1. Cs₂HgO₂ (I4/mmm), H interstitial (Hᵢ): ML-DD-RSH-CAM (remark: further charges may be stable) (+1/0) CTL above the VBM 3.80 eV
2. AlAs (F-43m), Se on As's site: ML-HSE06 hybrid DFT (remark: further charges may be stable) (+1/0) CTL above the VBM 2.05 eV
3. TlBr3 (R-3), Pb on Tl's site: ML-r²SCAN+rVV10 with HSE06 band edges (remark: further charges may be stable) (+1/0) CTL above the VBM 1.18 eV
4. Sr2MgAs2 (Cmc21), Al on Mg's site: ML-r²SCAN+rVV10 with HSE06 band edges (remark: further charges may be stable) (+1/0) CTL above the VBM 1.80 eV
5. orthorhombic BaCu₂Se₂, Cu-site Mg (Mg_{Cu}): ML-HSE06 hybrid DFT (remark: further charges may be stable) (+1/0) CTL above the VBM 1.72 eV
6. SrSnTeO₆ (P312), O-site Br (Br_{O}): ML-DD-RSH-CAM (remark: further charges may be stable) (+1/0) CTL above the VBM 5.38 eV
7. Sc₄C₃ (I4̄3d), C-site As (As_{C}): ML-r²SCAN with HSE06 band edges (remark: further charges may be stable) (+1/0) CTL above the VBM 0.98 eV
8. Sr₄Ca₂Cu₃O₉ (P1), antisite Ca on the Cu sublattice (Ca_{Cu}): ML-HSE06 hybrid DFT (remark: further charges may be stable) (+1/0) CTL above the VBM 1.08 eV
9. Li₂B₃O₄N (Pm), antisite N on the Li sublattice (N_{Li}): ML-HSE06 hybrid DFT (remark: further charges may be stable) (+1/0) CTL above the VBM 2.31 eV
10. MgCdSi₂P₄ (I4̄), Si vacancy (V_{Si}): ML-r²SCAN with HSE06 band edges (remark: further charges may be stable) (+1/0) CTL above the VBM 0.91 eV
11. Cd₂SnSiAs₄ (I4̄), Sn-site Sb (Sb_{Sn}): ML-HSE06 hybrid DFT (remark: further charges may be stable) (+1/0) CTL above the VBM 0.91 eV
12. ordered Mo₀.₈₇₅W₀.₁₂₅S₂ (P1), antisite Mo on the S sublattice (Mo_{S}): ML-r²SCAN+rVV10 with HSE06 band edges (remark: further charges may be stable) (+1/0) CTL above the VBM 0.50 eV
13. Ga2O3 (C2/m), Nb on O's site: ML-r2SCAN meta-GGA (remark: further charges may be stable) (+1/0) CTL above the VBM 3.22 eV
14. Cd₂Sn₂AsP₃ (C2), As vacancy (V_{As}): ML-HSE06 hybrid DFT (remark: further charges may be stable) (+1/0) CTL above the VBM 0.59 eV
15. Ba₄Ga₂Te₂Se₅ (P4/mbm), Ga-site Sn (Sn_{Ga}): ML-DD-RSH-CAM (remark: further charges may be stable) (+1/0) CTL above the VBM 1.76 eV
16. Al₄C₃ (R3̄m), C vacancy (V_{C}): ML-DD-RSH-CAM (remark: further charges may be stable) (+1/0) CTL above the VBM 1.92 eV